Estimates for ideal, clean interfaces

Ce(001) on Ta-ended Ta2AlC(0001) (211 MAX structure) / estimated r²SCAN+rVV10 (remark: this method has passed no lab check, and failed one on pairs that react) / work of separation 3.54 J/m²
B2 HoRh (111) on top of cubic barium stannate (100) / estimated r²SCAN+rVV10 (remark: this method failed a lab check: work of separation) / work of separation 3.13 J/m²